Surrogate-model predictions

diamond cubic silicon, defect pair of vanadium at an interstitial site and iron at an interstitial site by ML-HSE06 (remark: shallow levels aren't counted) => (+2/+1) thermodynamic transition level above the valence band edge 0.31 eV
zircon (ZrSiO₄), (Te_O–Na_Si) defect complex by ML-HSE06 (remark: shallow levels aren't counted) => (+1/-1) thermodynamic transition level above the valence band edge 2.5 eV
monoclinic HfO2 in P21/c, Fe on Hf's site next to Si on O's site by estimated HSE06 (remark: shallow levels aren't counted) => (+6/+5) thermodynamic transition level above the valence band edge 0.02 eV
w-aluminum nitride, (W_Al–Hf_Al) defect complex by surrogate HSE06 (remark: shallow levels aren't counted) => (+1/0) thermodynamic transition level above the valence band edge 4.09 eV
cubic Y2O3 in Ia-3, C on O's site next to Si on O's site by estimated HSE06 (remark: shallow levels aren't counted) => (+4/+2) thermodynamic transition level above the valence band edge 2.3 eV
HZO in Pc, monoclinic, (Ti_Zr–Li_Hf) defect complex, chemically ordered alloy by estimated HSE06 (remark: shallow levels aren't counted) => (0/-1) thermodynamic transition level above the valence band edge 1.16 eV
InGaZnO4 in P2/m, Ca on Ga's site next to Re on Zn's site, an ordered alloy by ML-estimated HSE06 (remark: shallow levels aren't counted) => (+2/+1) thermodynamic transition level above the valence band edge 1.96 eV
cubic diamond (carbon), (Hᵢ–Beᵢ) defect complex by ML-predicted HSE06 (remark: shallow levels aren't counted) => (0/-1) thermodynamic transition level above the valence band edge 5.06 eV
monoclinic ZrO2 in P21/c, Be on Zr's site next to interstitial Li by ML-HSE06 (remark: shallow levels aren't counted) => (+1/-1) thermodynamic transition level above the valence band edge 1.19 eV
2H-WSe2 in P63/mmc, Lu on W's site next to Re on W's site by surrogate HSE06 (remark: shallow levels aren't counted) => (0/-1) thermodynamic transition level above the valence band edge 0.33 eV
zircon-type hafnium silicate, (N_O–Mg_Si) defect complex by ML-estimated HSE06 (remark: shallow levels aren't counted) => (+4/+3) thermodynamic transition level above the valence band edge 1.02 eV
ZB gallium arsenide, (Ti_Ga–S_As) defect complex by ML-HSE06 (remark: shallow levels aren't counted) => (+2/+1) thermodynamic transition level above the valence band edge 0.12 eV
α-quartz germanium dioxide in P3₁21, trigonal, (Nᵢ–Fe_Ge) defect complex by estimated HSE06 (remark: shallow levels aren't counted) => (+1/0) thermodynamic transition level above the valence band edge 2.5 eV
ZnTe in F-43m, Ag on Zn's site next to Fe on Zn's site by surrogate HSE06 (remark: shallow levels aren't counted) => (+1/0) thermodynamic transition level above the valence band edge 0.11 eV
zincblende gallium phosphide in F4̄3m, cubic, (Ti_Ga–Ag_Ga) defect complex by surrogate HSE06 (remark: shallow levels aren't counted) => (-1/-2) thermodynamic transition level above the valence band edge 1.68 eV
β-gallium oxide in C2/m, monoclinic, (Zn_Ga–Ge_Ga) defect complex by ML-HSE06 (remark: shallow levels aren't counted) => (+1/0) thermodynamic transition level above the valence band edge 0.61 eV